Estimates, from a fitted model

compound | ML-estimated room-temperature thermal conductivity [W/(m K)]
Pb0.5Ge0.5Se | 0.69
ZnIPbBiS3 | 0.53
Ag$_5$KTe$_3$ | 0.210
Sc$_{0.38}$Yb$_{1.62}$Si$_2$O$_7$ | 3.91
Pt3SnO8 | 34.1
F$\bar{4}$3m BaSe$_2$Zn | 1.14
CrO$_4$Zn | 3.52
I4/mcm Br$_5$Ca$_2$K | 0.99
P42/mnm RbAg5Te3 | 0.190
KO$_8$Te$_2$Y | 2.89